Estimates, from a fitted model

For each compound: ML-estimated heat conductivity [W/(m K)]; ML-estimated formation enthalpy per atom [eV per atom]; ML-estimated hardness [HV]; ML-estimated Debye temperature [K]; ML-estimated volume per atom [Å³ per atom]
GaGeSe3 = 1.9, -0.54, 250, 200, 24
magnesium silicide MgSi = 18, -0.10, 500, 510, 19.1
GePdO₃ = 16, -1.4, 637, 340, 12.8
Ti0.6Hf0.4O2 = 3.5, -3.5, 1000, 540, 11.1
SrMg(CO₃)₂ = 3.1, -2.4, 380, 490, 11.3
Li₅Sb₃S₇ = 1.5, -0.9, 120, 260, 21
rhombohedral Ca₁.₀₀₄Mg₀.₉₈₂Fe₀.₀₁₁Mn₀.₀₀₁₂Al₀.₀₀₁₈C₂O₆ (R3̄, No. 148) = 5.7, -2.4, 390, 580, 10.6
europium silver phosphide EuAg₄P₂ = 11, -0.40, 240, 200, 19.3
sodium cobalt ruthenium oxide Na₄CoRuO₅ = 2.8, -1.6, 518, 370, 12.4
LaSeSbO₆ = 2.9, -2.1, 400, 330, 14.5
rubidium sulfide RbS₃ = 1.1, -0.63, 90, 180, 28
samarium cobalt oxide Sm₁.₉₉Co₀.₀₁O₃ = 3.2, -3.8, 767, 370, 15.4
MnW(BO₃)₂ = 8, -2.4, 744, 520, 9.9
sodium holmium iron sulfide Na₂Ho₂FeS₅ = 1.6, -1.7, 230, 270, 22
Gd2W3O12 = 2.3, -2.7, 470, 290, 14.8
cesium gallium fluoride CsGaF₄ = 1.7, -3.1, 220, 260, 16.8